Predictions of a model fitted to DFT for known or invented materials:

When La8In12Cu3Rh16Au in P-4m2, tetragonal is calculated with ML-r2SCAN, the resistivity times mean free path along best axis is 19.7 ×10⁻¹⁶ Ω m².
When TaNbW2O11 in P21, monoclinic is calculated with ML-r²SCAN+rVV10 shifted to the HSE06 gap, the Abbe number is 20.5.
We ran ML-r2SCAN on Sc2PdAu in P4/mmm, tetragonal and found that its elastic constant (C44) is 43.0 GPa.
We ran ML-r2SCAN on Ni7Ga2Ge2 in P-6m2, hexagonal and found that its width of hyperbolic range is 0.000 eV.